Machine-learning estimates, not calculations

ML-estimated r2SCAN+rVV10 predicts that Ir(100) [Fm3̄m] on InSb(110) [F4̄3m] (remark: this method failed a lab check: work of separation) has a work of separation of 3.1 J m-2.
ML-estimated r2SCAN+rVV10 predicts that Pmmn Ag3Sn(100) on I-42d MgSiAs2(100) (remark: this method failed a lab check: work of separation) has a work of separation of 1.1 J m-2.
ML-estimated r2SCAN+rVV10 predicts that Nb₃Ge(110) [Pm3̄n] on Na(110) [Im3̄m] has a work of separation of 1.4 J m-2.
ML-estimated r2SCAN+rVV10 predicts that CaPtO₃(110) [Cmcm] on Ca₂Nb₂O₇(110) [Fd3̄m] has a work of separation of 1.12 J m-2.
ML-estimated r2SCAN+rVV10 predicts that KCuO₂(010) [Cmcm] on SrAgP(101̄2) [P6₃/mmc] has a work of separation of 0.89 J m-2.
ML-estimated r2SCAN+rVV10 predicts that P4/nmm PbClF(001) on P63/mmc MoSe2(0001) has a work of separation of 0.25 J m-2.
ML-estimated r2SCAN+rVV10 gives ZrPtGe(001) [Pnma] on NbP(001) [I4₁md] a work of separation of 4.11 J m-2.
ML-estimated r2SCAN+rVV10 gives CoAl(100) [Pm3̄m] on BaO₂(001) [I4/mmm] (remark: this method failed a lab check: work of separation) a work of separation of 4.07 J m-2.
ML-estimated r2SCAN+rVV10 gives LaH₂(111) [Fm3̄m] on Cs₂O(0001) [R3̄m] (remark: this method failed a lab check: work of separation) a work of separation of 0.27 J m-2.
ML-estimated r2SCAN+rVV10 predicts that Os(101̄1) [P6₃/mmc] on Rb₂Se(110) [Fm3̄m] (remark: this method failed a lab check: work of separation) has a work of separation of 1.21 J m-2.
ML-estimated r2SCAN+rVV10 gives R-3c Al2O3(01-12) on Pnma BaSi2O5(100) a work of separation of 0.73 J m-2.
ML-estimated r2SCAN+rVV10 gives Pt(100) [Fm3̄m] on TiIr₃(111) [Pm3̄m] a work of separation of 4.97 J m-2.
ML-estimated r2SCAN+rVV10 gives Ti₂AlC(0001) [P6₃/mmc] on Pr₂O₂Se(0001) [P3̄m1] (remark: this method failed a lab check: work of separation) a work of separation of 2.27 J m-2.
ML-estimated r2SCAN+rVV10 predicts that Ge(111) [Fd3̄m] on SrMg₂As₂(101̄1) [P3̄m1] has a work of separation of 0.89 J m-2.
ML-estimated r2SCAN+rVV10 predicts that I4/mcm Ir3Si(110) on F-43m BN(110) (remark: this method failed a lab check: work of separation) has a work of separation of 2.13 J m-2.
ML-estimated r2SCAN+rVV10 predicts that K(110) deposited on sinoite-type Si₂N₂O(010) (remark: this method failed its lab check) has a work of separation of 1.21 J m-2.
ML-estimated r2SCAN+rVV10 predicts that F-43m ZnSe(100) on Pmc21 InGaN2(100) [wurtzite (11-20)] has a work of separation of 1.61 J m-2.
ML-estimated r2SCAN+rVV10 gives Mo₂N(001) [I4₁/amd] on Cu₂ZnGeTe₄(001) [I4̄] (remark: this method failed a lab check: work of separation) a work of separation of 2.04 J m-2.
ML-estimated r2SCAN+rVV10 gives CoPt(101) [P4/mmm] on LaRu₂(111) [Fd3̄m] a work of separation of 3.36 J m-2.
ML-estimated r2SCAN+rVV10 predicts that CuAl(101̄) [C2/m] on BaMg₂Sb₂(0001) [P3̄m1] (remark: this method failed a lab check: work of separation) has a work of separation of 1.55 J m-2.
ML-estimated r2SCAN+rVV10 predicts that Mg₂Si(111) [Fm3̄m] on Ga₂O₃(0001) [R3̄c] has a work of separation of 1.84 J m-2.
ML-estimated r2SCAN+rVV10 gives P-6m2 TaN(10-11) on I4/m Zr5Te4(110) a work of separation of 2.45 J m-2.
ML-estimated r2SCAN+rVV10 predicts that P6/mmm YB2(10-11) on Pm-3m Fe4N(111) has a work of separation of 3.96 J m-2.
ML-estimated r2SCAN+rVV10 gives HgPo(100) [Fm3̄m] on HfSi₂(010) [Cmcm] a work of separation of 2.3 J m-2.
ML-estimated r2SCAN+rVV10 predicts that Li(100) [Im3̄m] on Co₂FeSi(100) [Fm3̄m] has a work of separation of 2.48 J m-2.
ML-estimated r2SCAN+rVV10 gives MoP(0001) [P6̄m2] on TaN(101̄1) [P6̄m2] a work of separation of 5.24 J m-2.
ML-estimated r2SCAN+rVV10 gives Pt(110) [Fm3̄m] on CuAl(001) [C2/m] a work of separation of 4.65 J m-2.
ML-estimated r2SCAN+rVV10 gives LaTe(100) [Fm3̄m] on ZrO₂(001) [P4₂/nmc] (remark: this method failed a lab check: work of separation) a work of separation of 0.94 J m-2.
ML-estimated r2SCAN+rVV10 gives IrGe(001) [Pnma] on TaS₂(0001) [P6₃/mmc] a work of separation of 1.13 J m-2.
ML-estimated r2SCAN+rVV10 predicts that LaNi₂(110) [Fd3̄m] on SrS(100) [Fm3̄m] (remark: this method failed a lab check: work of separation) has a work of separation of 0.92 J m-2.
ML-estimated r2SCAN+rVV10 predicts that Cu(111) [Fm3̄m] on RbI(100) [Fm3̄m] (remark: this method failed a lab check: work of separation) has a work of separation of 0.4 J m-2.
ML-estimated r2SCAN+rVV10 predicts that Mo₅Ge₃(110) [I4/mcm] on LiPb(011̄2) [R3̄m] has a work of separation of 1.86 J m-2.